These calculated values have been blurred a little, so none is exact

Compound	Symmetry	System	Functional	Remark	Result
monoclinic ZrO2	-	Cl_O-Ta_Zr pair	approximate HSE06	-	ε(+1/0) − E_V 4.79 eV
wurtzite GaN	-	1NN complex of Mn on the Ga sublattice with a single B atom replacing Ga	approximate HSE06	-	transition level above valence band (0/-1) 1.23 eV
Si-I	-	nearest-neighbor pair of interstitial Si and an Al_Si substitution	approximate HSE06	Al_Si–Si_i(+1) has rearranged away from the named sites	defect-pair binding energy for Al_Si(-1) + Si_i(+2) → Al_Si–Si_i(+1) 1.82 eV
corundum (Al2O3)	-	interstitial Cu with one La atom in place of a host Al atom as its nearest neighbour	approximate HSE06	the host may rearrange around La_Al–Cu_i(-1); the host may rearrange around Cu_i(-1)	binding energy (attraction positive) for La_Al(0) + Cu_i(-1) → La_Al–Cu_i(-1) 0.68 eV
monoclinic HfO2	-	1NN complex of the N-on-O substitution with one F atom in place of a host O atom	approximate HSE06	F_O–N_O(+6) may not be converged	(+6/+5) level measured from the valence band maximum 0.77 eV
α-quartz SiO2	P3221	nearest-neighbour pair of substitutional S on the O site and Al occupying one Si site	approximate HSE06	-	reaction energy gain for Al_Si(+1) + S_O(+1) → Al_Si–S_O(+2) 4.55 eV
4H-SiC	P63mc	complex of a carbon atom occupying a silicon site and an O_i interstitial	approximate HSE06	C_Si–O_i can rearrange into a lower defect	E_B (neutral) 1.06 eV
β-Ga2O3	-	Zn at a site normally held by Ga immediately neighbouring Cl on the O sublattice	approximate HSE06	-	binding energy (attraction positive) for Cl_O(+1) + Zn_Ga(0) → Cl_O–Zn_Ga(+1) 0.94 eV
diamond	-	O_C-O_C complex	approximate HSE06	-	+2/+1 ionization level above the VBM 1.48 eV